Output of a DFT surrogate for possibly hypothetical materials (not first-principles results):

With ML-r²SCAN+rVV10, we obtain for Si₆AlAs₂Te₃ [No. 12] an absorptance averaged over the solar spectrum in the opaque limit of 64.0 %.
Calculations on Cs3Tl2I9 [P41212] with ML-HSE06 yield a refractive index of 2.15.